# Approximate values from a learned model (not simulated directly)

We ran ML-DFT (r2SCAN) on TaCoSi₂ (Immm) and found that its lowest principal unscreened plasma frequency is 2.1 eV.
We ran ML-DFT (r2SCAN) on MnIr3O8 (Immm) and found that its lowest principal unscreened plasma frequency is 2.0 eV.
We ran ML-r2SCAN+rVV10 on ZnAgSb₂ (I4̄2d) and found that its lowest principal unscreened plasma frequency is 3.8 eV.
We ran ML-DFT (r2SCAN) on diiridium phosphide (P6₃/mmc) and found that its lowest principal unscreened plasma frequency is 6.1 eV.